Machine-learning estimates, not calculations

formula	functional	remark	work of separation [J/m^2]
Cmcm NiB(110) on I4/mmm In(001)	ML-predicted r2SCAN+rVV10	-	2.21
hexagonal Sc5Si3(10-10) on a palmierite-type Ba3V2O8(01-12) substrate	ML-predicted r2SCAN+rVV10	this method failed a lab check: work of separation	1.44
orthorhombic BaZnOS(010) on an orthorhombic BaZnF4(010) substrate	ML-predicted r2SCAN+rVV10	-	0.45
Fm-3m NdTe(100) on Cmcm TiSi2(010)	ML-predicted r2SCAN+rVV10	-	1.78